Machine-learning estimates, not calculations

When BeTe(110) on a Li2O(111) substrate is calculated with ML-predicted r²SCAN+rVV10, the work of separation per unit area is 0.23 J/m^2.

We ran ML-predicted r²SCAN+rVV10 on Zr2InN(0001) on a NdBO3(011) substrate (remark: this method failed a lab check: work of separation) and found that its work of separation per unit area is 1.64 J/m^2.

When Al(111) on a ZnAl2O4(111) substrate is calculated with ML-predicted r²SCAN+rVV10 (remark: this method failed a lab check: work of separation), the work of separation per unit area is 2.49 J/m^2.

We ran ML-predicted r²SCAN+rVV10 on P63/mmc Zr(0001) on Cmmm Ta5B6(010) and found that its work of separation per unit area is 5.32 J/m^2.